Approximate values: calculated results with some random noise added.

For a system consisting of substitutional Sb on the Ge site at the GaAs/Ge(110) interface (1.46×10¹⁴ cm⁻²), the approximate r2SCAN ΔE vs. main interface site (substitutional, Ge atomic layer 4) is about 0.1 eV.
The value we adopt for the approximate HSE06 relative energy when substituting for Si in the bulk-like region of Si (main interface site = 0) of Be in place of Ge or Si at the interface of Ge on Si(111) (1.95×10¹⁴ per cm²) is about 1.18 eV.
For a substitutional Mn impurity (Ga or In site) at the In$_{0.25}$Ga$_{0.75}$As/GaAs(001) interface (1.56×10¹⁴ cm⁻²), the substitutional impurity energy on the gallium site in the bulk region of GaAs, referenced to the principal interface site at the approximate HSE06 level of theory is 0.2 eV.
Approximate r2SCAN relative energy (Ge site in the 2nd Ge atomic layer vs. main interface site) for substitutional Sb on the Ge site at the GaAs/Ge(110) interface (1.46×10¹⁴ cm⁻²): about 0.11 eV.
For reference, the approximate HSE06 substitutional impurity energy on the gallium site in the bulk region of Al$_{0.25}$Ga$_{0.75}$N, referenced to the principal interface site for a substitutional Sc impurity (Al or Ga site) at the Al$_{0.25}$Ga$_{0.75}$N/GaN(0001) interface (2.85×10¹⁴ cm⁻²) is -0.08 eV.
We consider Tl substituting for Ge or Si at the Si/Si$_{0.75}$Ge$_{0.25}$(001) interface (1.66×10¹⁴ cm⁻²) (remark: the alloy is an ordered stand-in), for which the approximate r2SCAN substitutional impurity energy on the silicon site in the bulk region of Si$_{0.75}$Ge$_{0.25}$, referenced to the principal interface site is 0.0 eV.
With the approximate r2SCAN functional, the energy on the As site in the first atomic layer of Al$_{0.25}$Ga$_{0.75}$As relative to the main interface site for Sb_As at the Al$_{0.25}$Ga$_{0.75}$As/GaAs(001) interface (1.56×10¹⁴ cm⁻²) works out to about 0.1 eV.
In this work, the relative energy (Ge site in the 2nd Ge atomic layer vs. main interface site) for a substitutional B impurity (Ge or Si site) at the Ge-on-Si(001) interface (1.69×10¹⁴ cm⁻²) at the approximate r2SCAN level is 0.1 eV.
Approximate r2SCAN puts the energy to move the impurity from the main interface site to the Ga site in the fourth atomic layer of In$_{0.5}$Ga$_{0.5}$P for Mn replacing Al, Ga or In at the interface of In$_{0.5}$Al$_{0.5}$P grown on (001) In$_{0.5}$Ga$_{0.5}$P (1.55×10¹⁴ cm⁻²) at 0.05 eV.
In this work, the energy for Ga-site substitution in the second In$_{0.25}$Ga$_{0.75}$As atomic layer with respect to the main interfacial site for a substitutional Sn impurity (Ga or In site) at the In$_{0.25}$Ga$_{0.75}$As/GaAs(001) interface (1.56×10¹⁴ cm⁻²) at the approximate HSE06 level is -0.03 eV.
For a substitutional Be impurity (Al or Ga site) at the Al$_{0.25}$Ga$_{0.75}$As/GaAs(001) interface (1.56×10¹⁴ cm⁻²), the approximate HSE06 solute energy measured from the principal interface site (substitutional for Ga, third GaAs atomic plane) is about 0.0 eV.
In the case of Ge_Ga at the InAs/GaSb(001) interface (1.33×10¹⁴ cm⁻²), the energy to move the impurity from the main interface site to the Ga site in the fourth atomic layer of GaSb from approximate r2SCAN is -0.01 eV.
The approximate r2SCAN result for the relative energy (Ge site in the 2nd Ge atomic layer vs. main interface site) of a substitutional Mg impurity (Ge or Si site) at the Ge-on-Si(110) interface (1.59×10¹⁴ cm⁻²) is about -0.01 eV.
With the approximate r2SCAN functional, the substitutional impurity energy on the arsenic site in the bulk region of GaAs, referenced to the principal interface site for Se_As at the AlAs/GaAs(001) interface (1.56×10¹⁴ cm⁻²) works out to about 0.0 eV.
In approximate r2SCAN, the energy for P-site substitution in the second In$_{0.5}$Ga$_{0.5}$P atomic layer with respect to the main interfacial site associated with Bi in place of As or P at the interface of In0.5Ga0.5P on GaAs(001) (1.56×10¹⁴ per cm²) is about 0.13 eV.
Result for Sn replacing Al, Ga or In at the interface of In$_{0.5}$Al$_{0.5}$P grown on (001) In$_{0.5}$Ga$_{0.5}$P (1.55×10¹⁴ cm⁻²), approximate r2SCAN level, substitutional impurity energy on the gallium site in the bulk region of In$_{0.5}$Ga$_{0.5}$P, referenced to the principal interface site: about -0.03 eV.
For a substitutional Tl impurity (Ge or Si site) at the Ge-on-Si(111) interface (1.95×10¹⁴ cm⁻²), the relative energy when substituting for Ge in the bulk-like region of Ge (main interface site = 0) at the approximate HSE06 level of theory is -0.10 eV.
